FeNi(001)/monoclinic HfZrO₄(001) [ferroelectric hafnia (100)] stack | ML-r2SCAN+rVV10 with HSE06 band edges (remark: this method failed a lab check) | electron barrier: 1.42 eV
SrBi₃CoS₆ (space group P-1, no. 2), at 300 K | ML-r2SCAN meta-GGA | isotopically pure lattice thermal conductivity: 0.81 W/(m K)
amorphous Si₁₀As₃₂Te₃₂Se₂₆ (at.%) | ML-r2SCAN+D3 (remark: a learned potential made the glass) | estimated gap without tail states: 1.35 eV
Hg4Sn3S10 (space group Fmm2), As on S's site | ML-HSE06 hybrid DFT (remark: further charges may be stable) | transition level above valence band (0/-1): 0.91 eV
Zr₈O₂N₃ (10-1) (space group C2/m, no. 12) | ML-r2SCAN meta-GGA | work function: 3.13 eV
selenium in copper at 400 K | ML-r2SCAN meta-GGA | free energy of segregation to grain boundaries: -0.86 eV
Y₁₆GaSi₆SbSe₈ (space group P3m1, no. 156) | ML-r2SCAN+rVV10 | estimated band gap: 0.00 eV
SiO₂/HfO₂ (amorphous, oxide dipole layer with Eu/Be = 50/50, Eu + Be dose: 10.9×10¹⁴ atoms/cm²) | ML-r2SCAN meta-GGA (remark: a learned potential made the glass; this method failed a lab check; the HfO2 is largely crystalline) | threshold shift: -0.246 V
Lu₂MnSr (110) (space group P4/mmm, no. 123) | ML-r2SCAN meta-GGA | work function: 2.93 eV
MgW4O12 (space group P1) | ML-r2SCAN meta-GGA | hole mass: 1.11 m_e
HfCa₃Zn₁₂ (space group P4/mmm, no. 123), Ca_Zn + Zn_Ca antisite pair, charge: 0 | ML-r2SCAN meta-GGA | energy to exchange two nearby atoms: 1.28 eV
La₂O₂Te(103)/MgF₂(100) junction | ML-r2SCAN+rVV10 with HSE06 band edges | valence offset (film less substrate): 6.25 eV